Machine-learning estimates, not calculations

crystal  method  remark  work of separation [J/m²]
Pm-3m BaNbO3(100) on R-3m KYS2(0001)  estimated r2SCAN+rVV10  this method failed a lab check: work of separation  0.49
NiAl(110)/NiGe(011) interface  estimated r2SCAN+rVV10  this method has passed no lab check, and failed one on pairs that react  2.55
cubic GaN(111)B/Al5C3N(0001) interface  estimated r2SCAN+rVV10  -  2.17
BeAl2O4(100)/K2S(111) interface  estimated r2SCAN+rVV10  -  1.41
LaNi2(110)/Pd2Ge(10-10) interface  estimated r2SCAN+rVV10  -  2.9
Ac(100)/CoPt(001) interface  estimated r2SCAN+rVV10  -  3.15
BaMoO4(101)/SrNb2O6(101) interface  estimated r2SCAN+rVV10  -  0.9
Re(0001) on YOF(0001) (rhombohedral oxyfluoride structure)  estimated r2SCAN+rVV10  this method failed a lab check: a work of adhesion's change between two substrates  0.54
Ni3Se2(10-11)/Zr(10-11) interface  estimated r2SCAN+rVV10  -  3.21
V3B4(110)/Sr2NI(11-20) interface  estimated r2SCAN+rVV10  this method failed a lab check: work of separation  1.55
Ti2AlC(0001)/CaF2(110) interface  estimated r2SCAN+rVV10  this method failed a lab check: work of separation  0.92
Rh2P(100)/CoSn2(110) interface  estimated r2SCAN+rVV10  -  3.32
KAgO(110)/LuTaO4(010) interface  estimated r2SCAN+rVV10  -  0.53
Ni3C(01-12)/AuZn(100) interface  estimated r2SCAN+rVV10  -  3.73
LiTa3O8(010)/InNbO4(010) interface  estimated r2SCAN+rVV10  -  1.76
LaRh(010)/ZnV2O6(201) interface  estimated r2SCAN+rVV10  this method failed a lab check: work of separation  2.2
Cmcm NbB(010) on Cmcm CaTi2O4(010)  estimated r2SCAN+rVV10  -  3.99
Pmn21 WTe2(001) on Im-3m V(100)  estimated r2SCAN+rVV10  -  1.64
Ag2F(10-10)/BeS(110) interface  estimated r2SCAN+rVV10  this method failed a lab check: work of separation  1.09
Zr(0001)/NbGa3(101) interface  estimated r2SCAN+rVV10  -  3.51
Im-3m Mo(100) on R-3m RbLaO2(0001)  estimated r2SCAN+rVV10  this method failed a lab check: work of separation  0.33
Pm-3n V3Si(100) on P6422 TaSi2(10-11)  estimated r2SCAN+rVV10  -  4.12
Ta2N(10-10)/LaPb3(110) interface  estimated r2SCAN+rVV10  -  2.23
Mo3Si(110)/LaZn5(0001) interface  estimated r2SCAN+rVV10  -  3.66